Surrogate-model predictions

With surrogate r²SCAN+rVV10, we obtain for hexagonal Co (10-11) on top of zircon-type CaCrO4 (101) (remark: this method failed a lab check: work of separation) a work of separation of 1.66 J/m^2.
With surrogate r²SCAN+rVV10, we obtain for Ni2Si (210) (Co2Si type) with a La (001) overlayer (remark: this method has passed no lab check, and failed one on pairs that react) a work of separation of 2.9 J/m^2.
Calculations on hexagonal Re (0001) on top of fcc Cu (100) with surrogate r²SCAN+rVV10 yield a work of separation of 3.93 J/m^2.
With surrogate r²SCAN+rVV10, we obtain for P3221 CaIr2P2(10-10) on I-42d SiO2(110) a work of separation of 1.73 J/m^2.
With surrogate r²SCAN+rVV10, we obtain for α-Tl (10-10) on top of anosovite-type Ta3N5 (001) (remark: this method failed a lab check: work of separation) a work of separation of 0.93 J/m^2.
Calculations on D8m W5Si3 (101) on top of W5Si3-type V5Si3 (101) with surrogate r²SCAN+rVV10 yield a work of separation of 5.6 J/m^2.
With surrogate r²SCAN+rVV10, we obtain for oP10-CrB4 (101) on top of rhombohedral perovskite LaCuO3 (01-12) a work of separation of 4.78 J/m^2.
With surrogate r²SCAN+rVV10, we obtain for hexagonal V2AlC (0001) on top of cubic BaF2 (111) (remark: this method failed a lab check: work of separation) a work of separation of 0.77 J/m^2.
Calculations on WC-type ZrTe (11-20) on top of tetragonal NbRu (111) with surrogate r²SCAN+rVV10 yield a work of separation of 3.17 J/m^2.
Calculations on face-centered cubic Pt (100) on top of rhombohedral Ni3S2 (10-11) with surrogate r²SCAN+rVV10 yield a work of separation of 2.88 J/m^2.
Calculations on cubic ZrRh3 (100) on top of rhombohedral Bi4Te3 (10-11) with surrogate r²SCAN+rVV10 (remark: this method failed a lab check: work of separation) yield a work of separation of 2.81 J/m^2.
With surrogate r²SCAN+rVV10, we obtain for pyrite-type PdAs2 (111) on top of cubic TiRu (111) a work of separation of 4.24 J/m^2.
With surrogate r²SCAN+rVV10, we obtain for Re-terminated ReB2 (0001) (rhenium diboride type) with a Rh (001) overlayer (remark: this method has passed no lab check, and failed one on pairs that react) a work of separation of 6.05 J/m^2.
Calculations on C2/c LiTa3O8(010) on P212121 ZnO2H2(001) with surrogate r²SCAN+rVV10 yield a work of separation of 1.59 J/m^2.
Calculations on cubic Fe (110) on top of trigonal Sm2O2S (0001) with surrogate r²SCAN+rVV10 (remark: this method failed a lab check: work of separation) yield a work of separation of 1.88 J/m^2.
Calculations on hexagonal TaS2 (0001) on top of orthorhombic SnS (100) with surrogate r²SCAN+rVV10 (remark: this method failed a lab check: work of separation) yield a work of separation of 0.57 J/m^2.